# Predictions of a model fitted to DFT

## C14H18ClNO3 (space group P-1)
ML-r2SCAN+rVV10 results
effective hole mass: 11 m_0

## In0.6875Ga0.3125As0.625P0.375/Al0.3125Ga0.6875As0.625Sb0.375 heterojunction, coherently strained to (001)-oriented GaP
ML-HSE06 with spin–orbit coupling results
remark: this method failed a lab check
conduction-band edge of Al0.3125Ga0.6875As0.625Sb0.375 above that of In0.6875Ga0.3125As0.625P0.375: 0.3 eV

## Co3GaO6 (space group R3)
ML-DFT (r2SCAN) results
rigidity modulus: 135 GPa

## LaPt5 on ZnO(0001)
ML-r2SCAN with HSE06 band edges results
remark: this method failed a lab check
n-type Schottky barrier height: -0.4 eV

## Sr0.5Pb0.5Zr0.75Hf0.25O3/BaSn0.5Ge0.5O3 on SnHfO3(001)
an ML model of a dielectric-dependent hybrid with spin–orbit coupling results
remark: this method failed a lab check
valence-band edge of Sr0.5Pb0.5Zr0.75Hf0.25O3 above that of BaSn0.5Ge0.5O3: 1.0 eV

## β-In0.5Al0.5GaO3/β-Ga1.75In0.25O3 heterojunction, coherently strained to (001)-oriented β-Al1.25Ga0.75O3
an ML model of a dielectric-dependent hybrid with spin–orbit coupling results
remark: this method failed a lab check
valence-band edge of β-Al0.5In0.5GaO3 above that of β-In0.25Ga1.75O3: 0.3 eV

## CoPt2Sn6 (space group P-3m1)
ML-DFT (r2SCAN) results
predicted band gap: 0.0 eV

## a-Al0.6La0.4O2.1/Si3Ge
ML-r2SCAN with hybrid band edges results
remark: a learned potential made the glass; this method failed a lab check
conduction-band edge of Al0.6La0.4O2.1 above that of Si3Ge: 2.2 eV

## AlBa2Sn2 (space group C2/m)
ML-DFT (r2SCAN) results
predicted band gap: 0.0 eV

## AlCa11Sb9 (space group P6/mmm)
ML-hybrid DFT (HSE06) results
optical permittivity ε_opt: 10

## C28H18Cl6 (space group P-1)
ML-r2SCAN+rVV10 results
effective mass of electrons: 4 m_0

## BaHO4RbSi (space group P2_1)
ML-hybrid DFT (HSE06) results
optical permittivity ε_opt: 2.6